Estimated by a model fitted to DFT

SrCaSn(100) with an InNbO$_4$(010) overlayer
functional: estimated r2SCAN+rVV10
work of separation W$_{sep}$: 1.5 J/m2

Fm-3m Pd(111) on Fm-3m Ir2P(110)
functional: estimated r2SCAN+rVV10
work of separation W$_{sep}$: 3.7 J/m2

LaMg$_2$(111) with a Ta$_3$AlC$_2$(0001) overlayer
functional: estimated r2SCAN+rVV10
work of separation W$_{sep}$: 3.3 J/m2

Hf(0001) with a ZrN(100) overlayer
functional: estimated r2SCAN+rVV10
work of separation W$_{sep}$: 3 J/m2

Y$_2$BiO$_2$(103) with a Co$_2$MnGa(110) overlayer
functional: estimated r2SCAN+rVV10
work of separation W$_{sep}$: 1.8 J/m2

Im-3m Nb(111) on Pm-3m NiAl(111)
functional: estimated r2SCAN+rVV10
work of separation W$_{sep}$: 3.9 J/m2

CaHBr(001) with a TlInS$_2$(0001) overlayer
functional: estimated r2SCAN+rVV10
work of separation W$_{sep}$: 0.2 J/m2

SnS$_2$(0001) with a ThSiO$_4$(100) overlayer
functional: estimated r2SCAN+rVV10
work of separation W$_{sep}$: 0.4 J/m2

WSi$_2$(001) with a PaAs$_2$(001) overlayer
functional: estimated r2SCAN+rVV10
work of separation W$_{sep}$: 1.7 J/m2

Sc$_5$Si$_3$(0001) with a WB$_2$(0001) overlayer
functional: estimated r2SCAN+rVV10
work of separation W$_{sep}$: 4.2 J/m2

Ibam V6Si5(010) on I4/mmm MoSi2(001)
functional: estimated r2SCAN+rVV10
work of separation W$_{sep}$: 3.3 J/m2

MgF$_2$(101) with a CrO$_2$(110) overlayer
functional: estimated r2SCAN+rVV10
remark: this method failed a lab check: work of separation
work of separation W$_{sep}$: 0.9 J/m2